ML estimates for materials that may not exist (not simulated directly):

Crystal & Space group & Method & Hyperbolic bandwidth [eV] \\
\hline
SrSb2 & Cmc21 & ML-r²SCAN+rVV10 & 0.00 \\
CaY2Zr3Mn6Fe12B12 & P6_3/mcm & ML-DFT-r2SCAN & 0.00 \\
Hf2InGa8 & C2/m & ML-DFT-r2SCAN & 0.00 \\
La3PtIn11 & P4/mmm & ML-DFT-r2SCAN & 0.00 \\
LaZnGe4 & Cmcm & ML-DFT-r2SCAN & 0.00 \\
Ca3Fe4Ru8C9 & P-4m2 & ML-DFT-r2SCAN & 0.00 \\
La3Ni8Cu & R3m & ML-DFT-r2SCAN & 0.00 \\
La4RuPt2 & Pbam & ML-DFT-r2SCAN & 0.00 \\